Estimates for ideal, clean interfaces

Crystal & Functional & Remark & Ideal work of separation [J/m^2] \\
\hline
NbRu(101)/Ra(110) & estimated r²SCAN+rVV10 & - & 1.7 \\
ThN(100)/Re(10-11) & estimated r²SCAN+rVV10 & - & 3 \\
Pt(111)/Sb2TeSe2(0001) & estimated r²SCAN+rVV10 & this method failed a lab check: work of separation & 1.3 \\
I4/mmm Gd2BiO2(001) on Pm-3m PrHg(110) & estimated r²SCAN+rVV10 & - & 2 \\
I4/mmm ZrH2(112) on P4/mmm Ca3BN3(110) & estimated r²SCAN+rVV10 & this method failed a lab check: work of separation & 1.5 \\
V6C5(0001)/BaAl2O4(0001) & estimated r²SCAN+rVV10 & this method failed a lab check: work of separation & 2 \\
La(111) in contact with TiC(110) & estimated r²SCAN+rVV10 & this method has passed no lab check, and failed one on pairs that react & 3.7 \\
Si2N2O(110)/BiGaO3(100) & estimated r²SCAN+rVV10 & - & 2.5 \\